Approximate values from a learned model for known or invented materials (not first-principles results)

ML-r2SCAN predicts that an amorphous SiO₂/HfO₂ gate stack with 75% Mg–25% In oxide dipole layer (remark: a learned potential made the glass; this method failed a lab check; the HfO2 is largely crystalline) has a V_t shift of -0.320 V.